# Learned estimates of DFT results for known or invented materials

1. Pt2Ge3 (P63/mmc, hexagonal): ML-DFT (r2SCAN) bulk modulus 140 GPa
2. ScPd3Si2 (C2/m, monoclinic): ML-DFT (r2SCAN) bulk modulus 157 GPa